None of the values below was calculated or measured; each is a machine-learned estimate of what the named method would yield. Some random noise has been added.

What does ML-r2SCAN+rVV10 give for the interfacial work of separation of Ag(001) bonded to corundum-type Al2O3(0001) with 1.0e15 P atoms per square centimetre in between (remark: this method failed a lab check: a work of adhesion's change between two substrates)? about 0.8 J/m².
For the interfacial work of separation of Ni(001) in contact with TiO2-ended SrTiO3(001) (cubic perovskite structure) across an interface containing a sheet density of 2.6e14 H atoms per cm² (remark: this method failed a lab check: a work of adhesion's change between two substrates), ML-r2SCAN+rVV10 yields 1.7 J/m2.
For the work of separation for an interface holding 6.6 atoms of N per square nanometre between Co(0001) and TiC(110) (rock salt structure) (remark: not checked against measurements), the ML-r2SCAN value is 3.86 J/m2.
The ML-r2SCAN result for the relaxed work of separation (impurity left on the energetically preferred surface) of Ga2O3(100) (β-gallia structure) covered first with 0.22 ML of O and then with Ag(001) (remark: not checked against measurements) is 0.7 J/m².
The ML-r2SCAN+rVV10 number for the relaxed interfacial work of separation of the Pt(001)-on-WO3(001) (monoclinic tungsten trioxide structure) interface carrying N at a dose of 8.3e14 cm^-2 (remark: this method failed a lab check: a work of adhesion's change between two substrates) is 0.4 J/m2.
In this work, the interfacial work of separation for In(101) bonded to FeB-type TiSi(001) with 8.5e14 Cl atoms per square centimetre in between (remark: not checked against measurements) at the ML-r2SCAN level is about 0.5 J/m².
The relaxed separation energy per unit area for rutile-type SiO2(100) covered first with 7.2 F atoms per square nanometre and then with Zn(0001) (remark: not checked against measurements), according to ML-r2SCAN, is 0.83 J/m².
